Cr2F12NbTh [C2/m] / ML-r2SCAN+U / hole mass: 13.3 m_e
Ta21.7Ti5.3Si2.7O70.3 glass / ML-r2SCAN with HSE06's shift (remark: a learned potential made the glass; this method failed a lab check) / estimated Tauc gap: 4.49 eV
InSe2TaTe8Zr2 [P-6] / ML-r2SCAN+rVV10, quasi-harmonic to first order / mean linear thermal expansion at 300 K by r2SCAN: 13.9 10⁻⁶/K
CuGa3Sb2Te2 [P-4m2] / ML-PBEsol / bulk modulus: 53 GPa
BiW2S4Cl3 [P312] / ML-rev-vdW-DF2 / estimated band gap: 1.10 eV
NbCrSi4 [P21] / ML-r2SCAN / resistivity at 300 K: 70 μΩ cm
Hf16.2Sc16.2Al4.4O63.2 glass / ML-r2SCAN+rVV10 (remark: a learned potential made the glass) / density: 6.58 g/cm³
B4GaOs [Pbam] / ML-r2SCAN / plasma frequency: 3.27 eV